The following values are all machine-learning estimates of the named functional's results, rather than calculations or measurements. Some random noise has been added.

For an interstitial Zn atom at an interface site in the Ni3Sb/Si (001) stack (remark: an idealized interface), surrogate DFT-r2SCAN gives the best-site segregation energy (interface minus semiconductor interior) as -2.9 eV.
For one Bi atom in place of a host Ge atom at the boundary between Ge (001) and a film of Ca5Ge3 (remark: an idealized interface), the surrogate DFT-r2SCAN best-site segregation energy is -1.3 eV.
If surrogate DFT-r2SCAN is used for an interstitial H atom where CoSi meets SiGe (001) (remark: an idealized interface), the resulting interfacial segregation energy is -1.33 eV.
Within the surrogate DFT-r2SCAN approximation, the segregation energy (negative when the best interface site is more stable than a site inside the semiconductor) for a single Be atom replacing Si at the plane of contact between SiO2 and Si (001) (remark: an idealized interface; a learned potential made the glass) takes the value -1.5 eV.
For reference, the surrogate DFT-r2SCAN best-site segregation energy (interface minus semiconductor interior) for Te on the Si sublattice at the plane of contact between Ir2Si and Si (111) (remark: an idealized interface) is -1.9 eV.
Result for an extra Pt atom between lattice sites where Sb meets Ge (001) (remark: an idealized interface), surrogate DFT-r2SCAN level, segregation energy (dopant energy at the best interface site minus that inside the semiconductor): about -1.8 eV.
According to surrogate DFT-r2SCAN, the energy of segregation (dopant at the optimal interface site minus dopant in the semiconductor) for an extra Ag atom between lattice sites at the interface of SiGe (001) with an overlayer of Yb3Ge5 (remark: an idealized interface) equals -2.2 eV.
Entry for an interstitial Na atom at the Si (110) face beneath a layer of Zn (hcp) (remark: an idealized interface): surrogate DFT-r2SCAN solute segregation energy (energy with the dopant at its preferred interface site less that with it in the semiconductor) = -1.2 eV.
